{"compound": "Zn₅Cd₉Ni₆S₈O₁₂", "space_group": "Imm2", "system": "temperature: 300", "method": "ML-r²SCAN+rVV10", "direction-averaged phonon thermal conductivity of the isotopically pure crystal at 300 K from the Boltzmann transport equation with r2SCAN [W m-1 K-1]": 3.02}